Learned estimates of DFT results for real and hypothetical materials (not first-principles results)

We ran ML-r2SCAN+rVV10 on melt-quenched amorphous Te0.4As0.36Ge0.24 (remark: a learned potential made the glass) and found that its mean bond length is 2.58 Å. When amorphous Nb0.53Si0.47Ox is calculated with ML-r2SCAN+rVV10 (remark: a learned potential made the glass), the mean bond length is 1.80 Å. When melt-quenched amorphous In0.36Sn0.35Zr0.29O1.82 is calculated with ML-r2SCAN+rVV10 (remark: a learned potential made the glass), the mean bond length is 2.12 Å. When a-Co0.77Fe0.19Ca0.04 is calculated with ML-r²SCAN (remark: a learned potential made the glass), the mean bond length is 2.57 Å. When melt-quenched amorphous Al0.68Hf0.28B0.04O1.64 is calculated with ML-r2SCAN+rVV10 (remark: a learned potential made the glass), the mean bond length is 1.91 Å. When amorphous Ga51Si49 oxide is calculated with ML-r2SCAN+rVV10 (remark: a learned potential made the glass), the mean bond length is 1.75 Å. When amorphous Ta59Si26Al10La5 oxide is calculated with ML-r2SCAN+rVV10 (remark: a learned potential made the glass), the mean bond length is 1.91 Å. We ran ML-r²SCAN on amorphous Co42W46Si12 (remark: a learned potential made the glass) and found that its mean bond length is 2.67 Å. We ran ML-r2SCAN+rVV10 on melt-quenched amorphous silicon magnesium oxynitride (Mg/(Si+Mg) = 0.1, N/(N+O) = 0.5) (remark: a learned potential made the glass) and found that its mean bond length is 1.74 Å. When amorphous Mg42Al31Si14Te13 oxide is calculated with ML-r2SCAN+rVV10 (remark: a learned potential made the glass), the mean bond length is 1.90 Å. When melt-quenched amorphous zirconium boron aluminum scandium oxynitride (B/(Zr+B+Al+Sc) = 0.26, Al/(Zr+B+Al+Sc) = 0.2, Sc/(Zr+B+Al+Sc) = 0.13, N/(N+O) = 0.5) is calculated with ML-r2SCAN+rVV10 (remark: a learned potential made the glass), the mean bond length is 1.99 Å. When melt-quenched amorphous As0.66Ge0.18Ag0.16 is calculated with ML-r2SCAN+rVV10 (remark: a learned potential made the glass), the mean bond length is 2.59 Å. When amorphous Si69N22O9 at 2.374 g/cm³ is calculated with ML-r2SCAN+rVV10 (remark: a learned potential made the glass), the mean bond length is 2.08 Å. When a-Co0.69Zr0.13Fe0.11B0.07 is calculated with ML-r²SCAN (remark: a learned potential made the glass), the mean bond length is 2.58 Å. We ran ML-r2SCAN+rVV10 on amorphous Al60Mg18In11Si11 oxide (remark: a learned potential made the glass) and found that its mean bond length is 1.88 Å. We ran ML-r2SCAN+rVV10 on melt-quenched amorphous K0.48Si0.32La0.2O1.18 (remark: a learned potential made the glass) and found that its mean bond length is 2.46 Å. When amorphous B50Si36P14 oxide is calculated with ML-r2SCAN+rVV10 (remark: a learned potential made the glass), the mean bond length is 1.49 Å. When a-Hf0.53W0.29Si0.18 is calculated with ML-r²SCAN (remark: a learned potential made the glass), the mean bond length is 2.99 Å. When amorphous Mg0.38B0.24Na0.22Zr0.16Ox is calculated with ML-r2SCAN+rVV10 (remark: a learned potential made the glass), the mean bond length is 2.04 Å. We ran ML-r2SCAN+rVV10 on melt-quenched amorphous In0.58Pb0.33Ga0.09O1.33 (remark: a learned potential made the glass) and found that its mean bond length is 2.20 Å. We ran ML-r²SCAN on amorphous Fe43P32Co18B7 (remark: a learned potential made the glass) and found that its mean bond length is 2.45 Å. We ran ML-r2SCAN+rVV10 on melt-quenched amorphous Tl0.51S0.25Te0.24 (remark: a learned potential made the glass) and found that its mean bond length is 2.80 Å. We ran ML-r2SCAN+rVV10 on melt-quenched amorphous B0.58Ba0.26Si0.16O1.45 (remark: a learned potential made the glass) and found that its mean bond length is 2.08 Å. When melt-quenched amorphous W0.89Ge0.11O2.89 is calculated with ML-r2SCAN+rVV10 (remark: a learned potential made the glass), the mean bond length is 1.84 Å. When melt-quenched amorphous Te0.49Sb0.35Se0.16 is calculated with ML-r2SCAN+rVV10 (remark: a learned potential made the glass), the mean bond length is 2.84 Å. When amorphous Al60Si23Ba12Sr5 oxide is calculated with ML-r2SCAN+rVV10 (remark: a learned potential made the glass), the mean bond length is 2.02 Å. We ran ML-r²SCAN on a-Cu0.75P0.2Zr0.05 (remark: a learned potential made the glass) and found that its mean bond length is 2.57 Å. When amorphous S81Sr19 oxide is calculated with ML-r2SCAN+rVV10 (remark: a learned potential made the glass), the mean bond length is 1.92 Å. We ran ML-r2SCAN+rVV10 on amorphous Zr19In13Se68 (remark: a learned potential made the glass) and found that its mean bond length is 2.59 Å. When melt-quenched amorphous Te0.72Al0.17Sb0.11 is calculated with ML-r2SCAN+rVV10 (remark: a learned potential made the glass), the mean bond length is 2.73 Å. When melt-quenched amorphous Sb0.37S0.37Ge0.26 is calculated with ML-r2SCAN+rVV10 (remark: a learned potential made the glass), the mean bond length is 2.54 Å. When melt-quenched amorphous silicon hafnium oxynitride (Hf/(Si+Hf) = 0.13, N/(N+O) = 0.51) is calculated with ML-r2SCAN+rVV10 (remark: a learned potential made the glass), the mean bond length is 1.77 Å.